Properties predicted by machine learning for real and hypothetical materials.

With ML-r2SCAN, we obtain for an amorphous SiO₂/HfO₂ gate stack with 75% Li–25% B oxide dipole layer (remark: a learned potential made the glass; this method failed a lab check; the HfO2 is largely crystalline) a threshold-voltage change (ΔVTH) of -0.806 V.